Surrogate-model predictions:

ML-r2SCAN+U gives CaCrSF₅ (space group No. 1) (remark: without LO-TO splitting) a highest-frequency Γ mode without LO–TO splitting of 671 cm^-1. ML-DFT-r2SCAN predicts that Y3BS6 (space group Cmc21) has a formation enthalpy of -1.89 eV atom⁻¹. ML-DFT-r2SCAN predicts that amorphous Ga53Si29Zn18 oxide (remark: a learned potential made the glass) has a low-frequency dielectric constant of 8.9. ML-r2SCAN+rVV10 predicts that amorphous Ga21Sb58Te21 (remark: a learned potential made the glass) has an elastic modulus of 35.1 GPa.